| formula | method | remark | estimated electronic band gap taking tail states into account [eV] |
|---|---|---|---|
| a-SiO2–Y2O3 (83.7 mol% SiO2, 16.3 mol% Y2O3) | ML-r2SCAN | a learned potential made the glass | 4.74 |
| a-Si0.81La0.19O1.29N0.41 | ML-r2SCAN | a learned potential made the glass | 3.48 |